Machine-learning estimates, not calculations

formula  theory  remark  result
P4/mmm K2PtCl4(001) on P42/nmc HfO2(001)  estimated r2SCAN+rVV10  -  separation work 0.25 J/m2
Y2BiO2(103)/TaB2(10-12) interface  estimated r2SCAN+rVV10  -  separation work 2.01 J/m2
HoTl(110)/NiSi(011) interface  estimated r2SCAN+rVV10  -  separation work 2.77 J/m2
Sb2Se3(100)/ZrGeTe4(010) interface  estimated r2SCAN+rVV10  -  separation work 0.33 J/m2
TiO2(112) [I41/amd]/La2Sn2O7(100) interface  estimated r2SCAN+rVV10  -  separation work 1.74 J/m2
Zr5Ge3(10-10)/Cr3C2(001) interface  estimated r2SCAN+rVV10  -  separation work 4.07 J/m2
Pm-3n V3Si(111) on Pm-3m Pd3Sn(111)  estimated r2SCAN+rVV10  -  separation work 3.45 J/m2
CoSi2(110)/VP(10-10) interface  estimated r2SCAN+rVV10  -  separation work 2.93 J/m2
TbAs(100)/Y2C3(100) interface  estimated r2SCAN+rVV10  -  separation work 1.48 J/m2
Ni2Ge(001)/HfB2(10-11) interface  estimated r2SCAN+rVV10  -  separation work 4.25 J/m2
Y3Ge5(010)/Sr(0001) interface  estimated r2SCAN+rVV10  -  separation work 1.5 J/m2
Co2MnGe(110)/Tb2O2Te(103) interface  estimated r2SCAN+rVV10  this method failed a lab check: work of separation  separation work 1.6 J/m2
Fm-3m TiC(100) on P42/mnm IrO2(110)  estimated r2SCAN+rVV10  -  separation work 3.21 J/m2
Pd(100)/Na2Se(111) interface  estimated r2SCAN+rVV10  this method failed a lab check: work of separation  separation work 0.85 J/m2
I4/mcm W5Si3(110) on Pm-3n Mo3Ge(110)  estimated r2SCAN+rVV10  -  separation work 5.38 J/m2
P42/ncm AuI(001) on C2/m GaTe(20-1)  estimated r2SCAN+rVV10  -  separation work 0.17 J/m2
NiSi2(111)/TmIn3(111) interface  estimated r2SCAN+rVV10  -  separation work 1.95 J/m2
GaTe(20-1)/cubic CdSe(100) interface  estimated r2SCAN+rVV10  -  separation work 0.23 J/m2
Ni2In3(01-11)/SrSi6N8(100) interface  estimated r2SCAN+rVV10  this method failed a lab check: work of separation  separation work 1.65 J/m2
P-43m Cu3TaS4(110) on Fm-3m Li2S(110)  estimated r2SCAN+rVV10  -  separation work 0.78 J/m2
Ni(111)/Ti2AlC(0001) interface  estimated r2SCAN+rVV10  -  separation work 5.33 J/m2
Ga(100)/Cu2SnTe3(101) interface  estimated r2SCAN+rVV10  -  separation work 0.95 J/m2
Imma BaAg2(011) on Pm-3m YPd3(111)  estimated r2SCAN+rVV10  -  separation work 1.82 J/m2
NiTe2(0001)/VNi3(101) interface  estimated r2SCAN+rVV10  -  separation work 2.76 J/m2
TbZn(110)/Rh2O3(001) interface  estimated r2SCAN+rVV10  this method failed a lab check: work of separation  separation work 4.51 J/m2
Ag(001) deposited on B-terminated ScB2(11−21)  estimated r2SCAN+rVV10  this method has passed no lab check, and failed one on pairs that react  ideal work of separation (W_sep) 2.22 J/m2
Ti5Se4(100)/CeO2(110) interface  estimated r2SCAN+rVV10  this method failed a lab check: work of separation  separation work 1.3 J/m2
Pbcn Mo2C(101) on Pmmn TaNi3(010)  estimated r2SCAN+rVV10  -  separation work 4.57 J/m2
tetragonal YSi2(001)/ZnF2(100) interface  estimated r2SCAN+rVV10  this method failed a lab check: work of separation  separation work 0.55 J/m2
ZrIr3(100)/Sb2Se3(100) interface  estimated r2SCAN+rVV10  this method failed a lab check: work of separation  separation work 3.15 J/m2
ZrPtGe(100)/WSe2(0001) interface  estimated r2SCAN+rVV10  this method failed a lab check: work of separation  separation work 1.35 J/m2
Sn(100) deposited on PbWO4(101)  estimated r2SCAN+rVV10  this method failed a lab check: a work of adhesion's change between two substrates  ideal work of separation (W_sep) 0.37 J/m2